## FeZn<sub>13</sub> on a GaN(10-10) substrate
ML-r2SCAN with HSE06 band edges results
remark: this method failed a lab check
φ<sub>Bn</sub>: 1.22 eV

## Mg<sub>5</sub>Ga<sub>2</sub> on a GaN(10-10) substrate
ML-r2SCAN with HSE06 band edges results
remark: this method failed a lab check
φ<sub>Bn</sub>: 1.13 eV

## HfB<sub>2</sub> on a F-terminated diamond(110) substrate
ML-r2SCAN with HSE06 band edges results
remark: this method failed a lab check
φ<sub>Bn</sub>: 1.10 eV

## YB<sub>2</sub> on a CdSe(0001) substrate
ML-r2SCAN with HSE06 band edges results
remark: this method failed a lab check
φ<sub>Bn</sub>: -0.44 eV